Neural-network predictions for materials that may not exist

Task: estimate the ML-r²SCAN+rVV10 with HSE06 band edges result for I4/mcm V5Si3(110) on Pm-3m BaSnO3(110) (remark: this method failed a lab check).
Answer: electron barrier -0.72 eV

Q: What does ML-r²SCAN give for the H–C antisite pair in C$_{16}$H$_{15}$NO$_{8}$ (space group #2) (charge: 0)?
A: The energy to exchange two nearby atoms is 0.81 eV.

Q: What does ML-r²SCAN give for the Rh–Ba antisite pair in Ba$_{4}$RhPt$_{3}$Si$_{3}$Sb (space group #146) (charge: 0)?
A: The energy to exchange two nearby atoms is 4.48 eV.

Q: What does an ML model of a learned potential give for a-Mg$_{0.62}$Al$_{0.26}$Si$_{0.12}$O$_{1.25}$?
A: The density is 2.85 g/cm³.

Q: What does ML-r²SCAN give for ScZn$_{12}$ deposited on ZnS (001)?
A: The interface energy is 0.50 J/m².

Q: What does ML-r²SCAN give for Co and Zn on each other's sites in Co5ZnSe (space group P4/mmm) (charge: 0)?
A: The energy to exchange two nearby atoms is 0.21 eV.

Q: What does ML-r²SCAN+rVV10 give for bilayer FeCl2 (remark: this method failed a lab check)?
A: The work of separation is 0.207 J/m².

Q: What does ML-r²SCAN+rVV10 give for the rhombohedral Al$_{2}$O$_{3}$ (0001)/tetragonal BaMoO$_{4}$ (001) interface (remark: this method failed a lab check)?
A: The work of separation is 1.37 J/m².

Task: estimate the ML-r²SCAN result for a-Fe$_{0.48}$Co$_{0.28}$Hf$_{0.16}$Ta$_{0.08}$ (remark: a learned potential made the glass; the modulus is about 15% above a fully relaxed glass's).
Answer: Young's modulus 140 GPa

Q: What does ML-r²SCAN give for Ca$_{2}$Au$_{5}$Zn$_{4}$ (space group #147) (remark: without LO-TO splitting)?
A: The highest zone-center phonon is 214 cm-1.

Q: What does ML-r²SCAN+rVV10 with HSE06 band edges give for Fm-3m NiO(100) on Pnma BaSc2O4(100), fit 2?
A: The valence offset (film less substrate) is 0.25 eV.

Q: What does ML-GGA-PBEsol give for Ra$_{5}$Sb$_{2}$O$_{9}$ (space group #139)?
A: The resistivity at 300 K is 44.1 μΩ cm.